A fitted model's guesses (not calculations):

two-layer LuTe3 slab by ML-r²SCAN+rVV10 (remark: this method failed a lab check) -> separation energy per unit area 0.391 J m-2
two-layer PdNCl3 slab by ML-r²SCAN+rVV10 (remark: this method failed a lab check) -> separation energy per unit area 0.209 J m-2
two-layer PdSeS slab by ML-r²SCAN+rVV10 (remark: this method failed a lab check) -> separation energy per unit area 0.413 J m-2
two-layer CaGa2Se4 slab by ML-r²SCAN+rVV10 (remark: this method failed a lab check) -> separation energy per unit area 0.260 J m-2
two-layer HfTeS4 slab by ML-r²SCAN+rVV10 (remark: this method failed a lab check) -> separation energy per unit area 0.256 J m-2
two-layer Ca2CuO2Br2 slab by ML-r²SCAN+rVV10 (remark: this method failed a lab check) -> separation energy per unit area 0.274 J m-2
two-layer PbBi2Te4 slab by ML-r²SCAN+rVV10 (remark: this method failed a lab check) -> separation energy per unit area 0.307 J m-2
two-layer OsS2 slab by ML-r²SCAN+rVV10 (remark: this method failed a lab check) -> separation energy per unit area 0.448 J m-2